Pr$_2$Ni$_5$Si$_4$(001) slab in #12 by an ML model of the study of adsorption in HSE06 (starting from r²SCAN's structures) => adsorption energy of S by HSE06 -2.5 eV